Crystal; Symmetry; Method; Real part of the refractive index for E ∥ c at 589 nm
cesium potassium cobalt fluoride (Cs2KCoF6); Immm, No. 71; ML-r2SCAN+U shifted to the HSE06 gap; 1.5
GeMn2O6; P-31m, No. 162; ML-r2SCAN+U+rVV10 shifted to the HSE06 gap; 2.7
lutetium zirconium oxide (Lu2ZrO5); R3m, No. 160; ML-r2SCAN+U shifted to the HSE06 gap; 2.0
RbHg3Cl7; C2/m; ML-r2SCAN+rVV10 shifted to the HSE06 gap; 2.0
YMgSbO6; P42nm; ML-r2SCAN+U shifted to the HSE06 gap; 2.0
cesium strontium yttrium arsenide (CsSr4YAs4); P-1, No. 2; ML-r2SCAN shifted to the HSE06 gap; 3.1
Cl8Ga2Ge; C2/m, No. 12; ML-r2SCAN+rVV10 shifted to the HSE06 gap; 1.9
LaO12P4Zn2; I-4, No. 82; ML-r2SCAN shifted to the HSE06 gap; 1.7
potassium niobium tungsten oxide (KNbWO6); P-1, No. 2; ML-r2SCAN shifted to the HSE06 gap; 2.1
lithium yttrium lanthanum selenide (Li4Y3LaSe8); R-3m, No. 166; ML-r2SCAN shifted to the HSE06 gap; 2.6
thallium potassium lead chloride (Tl2KPb2Cl7); I4/mmm, No. 139; ML-r2SCAN+rVV10 shifted to the HSE06 gap; 2.0
Cu2TlNaO4; P2/c; ML-r2SCAN+U shifted to the HSE06 gap; 2.4
strontium aluminum selenide (SrAl2Se4); I422, No. 97; ML-r2SCAN+rVV10 shifted to the HSE06 gap; 2.4
sodium potassium bismuth antimonide (Na4K2BiSb); P-6m2, No. 187; ML-r2SCAN shifted to the HSE06 gap + spin-orbit coupling; 3.2
cadmium manganese bromide (CdMn3Br8); R-3m, No. 166; ML-r2SCAN+U+rVV10 shifted to the HSE06 gap; 2.0
Cs4BeSb2; R-3m; ML-r2SCAN+rVV10 shifted to the HSE06 gap; 3.2